# Output of a DFT surrogate for known or invented materials (not first-principles results)

- amorphous Ga–Si–Se (9 at.% Ga, 29 at.% Si and 62 at.% Se): ML-r²SCAN+D3 (remark: a learned potential made the glass) formation energy -0.41 eV/atom